{"formula": "CaHf(BO3)2", "sg": "R-3", "case": "neutral missing Ca atom, Ca-rich conditions", "xc": "ML-DFT (r2SCAN)", "formation energy E_f [eV]": 12.23}
{"formula": "amorphous Hf52Ti31Ir17 oxide", "xc": "ML-r²SCAN+rVV10", "remark": "a learned potential made the glass", "energy of formation [eV/atom]": -3.28}
{"formula": "a-AsTeS (atomic ratio As:Te:S = 44:45:11)", "xc": "ML-r²SCAN+rVV10", "remark": "a learned potential made the glass", "gravimetric density [g/cm3]": 5.04}
{"formula": "SiRu7", "sg": "P-6m2", "xc": "ML-DFT (r2SCAN)", "average linear thermal expansion coefficient at 300 K [ppm/°C]": 7.3}
{"formula": "single-layer germanium selenide contacted by cobalt (0001)", "xc": "ML-r²SCAN+rVV10 with HSE06 band edges", "remark": "this method failed a lab check", "φBn [eV]": 0.98}
{"formula": "Ca2ZrO4", "sg": "Pbca", "case": "neutral missing O atom, O-rich conditions", "xc": "ML-DFT (r2SCAN)", "formation energy E_f [eV]": 6.96}
{"formula": "AlInP2 (001) (P-4m2) [zincblende (100)] with a cadmium chloride (0001) (R-3m) overlayer, fit 4", "xc": "ML-r²SCAN+rVV10 with HSE06 band edges", "valence band offset of CdCl2 with respect to AlInP2 [eV]": -4.00}
{"formula": "Mg2Ga2O3", "sg": "C2/m", "xc": "ML-DFT (r2SCAN)", "bulk modulus B0 [GPa]": 99}
{"formula": "LiCo3Ni4O2", "sg": "P-3m1", "xc": "ML-DFT (r2SCAN)", "modulus of rigidity [GPa]": 71}
{"formula": "La42Al9Sn7Bi7P (1 0 0)", "sg": "Fdd2", "xc": "ML-DFT (r2SCAN)", "workfunction [eV]": 2.97}
{"formula": "platinum (111) bonded to barium oxide (110) (rock salt structure)", "xc": "ML-r²SCAN+rVV10 with HSE06 band edges", "φBn [eV]": 1.52}
{"formula": "lead (110) (Fm-3m)/zinc sulfide (110) (F-43m) contact", "xc": "ML-r²SCAN+rVV10 with HSE06 band edges", "remark": "this method failed a lab check", "φBn [eV]": 1.49}
{"formula": "tungsten monoboride–aluminum nitride (000-1) interface", "xc": "ML-r²SCAN with HSE06 band edges", "remark": "this method failed a lab check", "φBn [eV]": 2.30}
{"formula": "monolayer PbI2 on Ag(110)", "xc": "ML-r²SCAN+rVV10 with HSE06 band edges", "remark": "this method failed a lab check", "φBn [eV]": -0.26}
{"formula": "a-InSbSeS (atomic ratio In:Sb:Se:S = 11:19:56:14)", "xc": "ML-r²SCAN+rVV10", "remark": "a learned potential made the glass", "E [GPa]": 22.2}
{"formula": "Li2Ca2Zn15", "sg": "R-3m", "case": "(10-14) surface", "xc": "ML-DFT (r2SCAN)", "adsorption energy E_ads of H at the r2SCAN level [eV]": -0.27}
{"formula": "Y2Ir3Ge5", "sg": "Ibam", "xc": "ML-DFT (r2SCAN)", "modulus of rigidity [GPa]": 54}
{"formula": "KS2O3", "sg": "Cc", "case": "C replacing O", "xc": "ML-hybrid DFT (HSE06)", "remark": "further charges may be stable", "acceptor ionization energy (0/-) [eV]": 2.97}
{"formula": "lanthanum lutetium oxide/PbTi0.75Hf0.25O3 (substrate: Ba0.5Ca0.5HfO3(001))", "xc": "an ML model of a dielectric-dependent hybrid + spin-orbit coupling", "remark": "this method failed a lab check", "conduction band offset of PbHf0.25Ti0.75O3 with respect to LaLuO3 [eV]": -3.55}
{"formula": "a-Al9.7Ta10La8Si6.9O65.4", "xc": "ML-DFT (r2SCAN)", "remark": "a learned potential made the glass", "ΔEf [eV/atom]": -3.21}
{"formula": "LiZnF3", "sg": "R-3", "case": "neutral missing F atom, F-rich conditions", "xc": "ML-DFT (r2SCAN)", "formation energy E_f [eV]": 5.86}
{"formula": "molybdenum disilicide (101) (I4/mmm)/zinc sulfide (10-10) (P63mc) [4H polytype] stack", "xc": "ML-r²SCAN+rVV10", "remark": "this method failed a lab check", "ideal work of separation [J m-2]": 1.07}
{"formula": "RbIn4As4", "sg": "P-3m1", "xc": "ML-DFT (r2SCAN)", "estimated energy gap [eV]": 0.00}
{"formula": "Zr24Mn14In3Sn21Pt2 (0 0 1)", "sg": "P212121", "xc": "ML-DFT (r2SCAN)", "workfunction [eV]": 4.02}
{"formula": "CuHgBe5AlTe8", "sg": "P-42m", "case": "interstitial Ni", "xc": "an ML model of the study of a defect (r²SCAN, against HSE06's band edges)", "remark": "further charges may be stable", "defect formation enthalpy at mid-gap EF under the growth conditions most favourable to the defect [eV]": 1.58}
{"formula": "Mg2PdSn3", "sg": "P21/c", "xc": "ML-DFT (r2SCAN)", "bulk modulus B0 [GPa]": 60}
{"formula": "Ge5CuZn2", "sg": "Pbam", "xc": "ML-DFT (r2SCAN)", "E_f [eV/atom]": 0.10}
{"formula": "a-P19.5Zr5.7Sn4.8O69.9", "xc": "ML-r²SCAN with HSE06's shift", "remark": "a learned potential made the glass; this method failed a lab check", "estimated band gap energy by the Tauc method [eV]": 5.34}
{"formula": "HgCdS2", "sg": "Pna21", "case": "La replacing Hg", "xc": "ML-r²SCAN+rVV10 with HSE06 band edges", "remark": "further charges may be stable", "E(+/0) - E_VBM [eV]": 1.30}
{"formula": "a-Sn16.5Mg11.3Zn6.9Al5.6O59.7", "xc": "ML-r²SCAN+rVV10", "remark": "a learned potential made the glass", "E [GPa]": 127}
{"formula": "a-ZrO2 covered by BePt", "xc": "ML-DFT (r2SCAN)", "remark": "a learned potential made the glass", "ideal work of separation with unrelaxed surfaces [J m-2]": 2.66}
{"formula": "CaAg9Au17", "sg": "Imm2", "xc": "ML-DFT (r2SCAN)", "ρ(300 K) [micro-ohm cm]": 7.7}